Compound, Space group, Case, Method, E_form [eV]
Nb2Te2O11, C2/c, "neutral O vacancy, O-rich", ML-r2SCAN, 1.91
B8 Nb1 Ta1 Ti6, Pmmm, "neutral point defect V_{Ti}, in the titanium-rich limit", ML-r2SCAN, 4.27
La2O2(SeO4), C2/c, "neutral O vacancy, O-rich", ML-r2SCAN, 1.42
F4 Ni1 Pd1, P-42_1m, "neutral point defect V_{F}, in the fluorine-rich limit", ML-r2SCAN+U, 4.37
Al3 As1 Te3, R3m, "neutral point defect V_{Al}, in the aluminum-rich limit", ML-r2SCAN+rVV10, 2.50
CaAl2Ge2As2, R-3m, "neutral Al vacancy, Al-rich", ML-r2SCAN+rVV10, 2.25
Ra2Gd6O11, Pnnm, "neutral O vacancy, O-rich", ML-r2SCAN, 6.45
ZnAl2S4, Pc, "neutral Al vacancy, Al-rich", ML-r2SCAN, 6.08
C1 Ga3 Zr1, Pm-3m, "neutral point defect V_{Zr}, in the zirconium-rich limit", ML-r2SCAN, 1.34
La1 Lu3 O6, C2, "neutral point defect V_{O}, in the oxygen-rich limit", ML-r2SCAN, 6.85
Ba3 Ca1 Si8, C2/c, "neutral point defect V_{Ba}, in the barium-rich limit", ML-r2SCAN, 3.47
AgZnInTe3, Cm, "neutral Ag vacancy, Ag-rich", ML-r2SCAN+rVV10, 0.29
Fe1 Pt3, I4/mmm, "neutral point defect V_{Pt}, in the platinum-rich limit", ML-r2SCAN, 1.30
Cd1 Ru3 W3, P-3m1, "neutral point defect V_{Ru}, in the ruthenium-rich limit", ML-r2SCAN, 1.90
Cd3 Mg1 S4, Pmn2_1, "neutral point defect V_{S}, in the sulfur-rich limit", ML-r2SCAN+rVV10, 3.20
CaSm4O7, P-1, "neutral Sm vacancy, Sm-rich", ML-r2SCAN, 12.17